Surrogate-model predictions (not simulated directly)

When P1 Sn1 Te3 [R-3, No. 148] is calculated with ML-r²SCANh (remark: without LO-TO splitting), the highest zone-center phonon is 401 cm-1.
We ran ML-DFT (r2SCAN) on Mg3 N1 O11 Ti6 [P4/mmm, No. 123] and found that its shear modulus is 109 GPa.
When La incorporated on the Ca sublattice in Ca1 O6 V2 [C2/m, No. 12] (in the growth environment that most promotes this defect) is calculated with ML-r²SCAN with HSE06 band edges (remark: further charges may be stable), the formation energy with Fermi level in mid gap is -0.16 eV.
When Bi16 O48 Sc15 Tl1 [R3, No. 146] is calculated with ML-hybrid DFT (HSE06), the electronic permittivity is 4.97.
We ran ML-DFT (r2SCAN) on a-Co10In73Ti17 (remark: a learned potential made the glass) and found that its formation energy is 0.10 eV/atom.
When the Au(111)/fluorite-structured ThO2(110) interface is calculated with ML-r²SCAN+rVV10 with HSE06 band edges, the electron barrier is 4.31 eV.
We ran ML-r²SCAN+rVV10 on B2 O9 S2(001) surface [C2, No. 5] (from the bulk band edges) and found that its ionization potential is 9.95 eV.
When P incorporated on the Ge sublattice in Ge1 S2 [C222_1, No. 20] is calculated with an ML model of the study of a defect (r²SCAN, against HSE06's band edges) (remark: further charges may be stable), the defect's formation energy in mid-gap, under the growth that favours it is 0.63 eV.
When O vacancy in LaBO2S [Cmc21] (in the growth that favours it most) is calculated with ML-r²SCAN with HSE06 band edges (remark: further charges may be stable), the formation energy with Fermi level in mid gap is 1.56 eV.
We ran ML-r²SCAN+rVV10 with HSE06 band edges on K2PdCl6(110) on a Ge(100) substrate and found that its valence offset (film less substrate) is -1.89 eV.
When Li2 Na2 O5 [Cmcm, No. 63] is calculated with ML-hybrid DFT (HSE06), the electronic permittivity is 2.39.
We ran ML-DFT (r2SCAN) on Fe1 Ni1 Sb1 [P-4c2, No. 116] (remark: without LO-TO splitting) and found that its highest zone-center phonon is 241 cm-1.
We ran ML-r²SCAN+rVV10 and PBEsol+U on Ba6 Cr1 Se10 Zr1 [Pc, No. 7] and found that its static dielectric constant is 16.5.
When melt-quenched amorphous Al0.65Ta0.35O1.85 is calculated with ML-r²SCAN with HSE06's shift (remark: a learned potential made the glass; this method failed a lab check), the predicted Tauc gap is 4.97 eV.
We ran ML-r²SCAN+rVV10 with HSE06 band edges on RuB2(100) on top of Sr2Si(001) (remark: this method failed a lab check) and found that its electron barrier is 0.38 eV.
When Mg2Sn(110)/Si(110), lattice match 2 is calculated with ML-r²SCAN+rVV10 (remark: this method failed a lab check), the work of separation is 1.62 J/m².
We ran ML-r²SCAN+rVV10 with HSE06 band edges on BaSnF6(11-20) on a CaBr2(110) substrate and found that its valence offset (film less substrate) is -3.80 eV.
We ran ML-DFT (r2SCAN) on C2 Co1 Pt4 U2(001) surface [I4/mmm, No. 139] and found that its work function is 4.40 eV.
When P-3m1 Ta2C(01-11) on I4122 CdAs2(110) is calculated with ML-r²SCAN+rVV10 (remark: this method failed a lab check), the work of separation is 2.04 J/m².
When CaNb2O6 [Pbcn] is calculated with ML-DFT (r2SCAN), the electronic permittivity by r2SCAN is 4.33.
When Lu1 O7 P2 Rb1 [P2_1/c, No. 14] is calculated with ML-DFT (r2SCAN) (remark: without LO-TO splitting), the highest zone-center phonon is 1243 cm-1.
When As4 Ca3 P2 Sr3 [P-62m, No. 189] is calculated with ML-hybrid DFT (HSE06), the electronic permittivity is 7.18.
When the (001) surface of SnHgS2 [Pmc21] is calculated with ML-DFT (r2SCAN), the surface energy is 0.16 J/m2.
We ran ML-DD-RSH-CAM on Ho incorporated on the Cd sublattice in Ag1 Cd1 Cu1 Si1 Te4 [I-4, No. 82] (remark: further charges may be stable; 4f levels left out) and found that its transition level above valence band (+1/0) is 1.25 eV.
We ran ML-r²SCAN+rVV10 with HSE06 band edges on P-6m2 TaN(10-11) on R-3c ZnCO3(10-14) (remark: this method failed a lab check) and found that its electron barrier is 1.75 eV.
When the (10-10) surface of HfTaInC [P63mc] is calculated with ML-DFT (r2SCAN), the surface energy is 1.85 J/m2.
We ran ML-r²SCAN with HSE06 band edges on Cl on O's site in Mg2TiO4 [P4122] (remark: further charges may be stable) and found that its transition level above valence band (+1/0) is 4.11 eV.
When Pb1 S1 Se14 [Pnma, No. 62] is calculated with ML-DFT (r2SCAN), the electron effective mass is 0.99 m_e.
We ran ML-r²SCAN+rVV10 on Ge1 Mg1 Se8 Tl4 [R3m, No. 160] and found that its shear modulus is 10.5 GPa.
When Ag1 La1 O3 [Pnma, No. 62] is calculated with ML-r²SCAN+rVV10, the formation energy is -1.98 eV/atom.
When a neutral Na vacancy in Be1 Na2 Pb1 S4 [I-4, No. 82] (Na-rich) is calculated with ML-r²SCAN+rVV10, the formation energy is 3.36 eV.
We ran ML-HSE06, on the structure from r²SCAN+U on Fe1 O4 Sr3 [C2/m, No. 12] and found that its electronic permittivity is 3.75.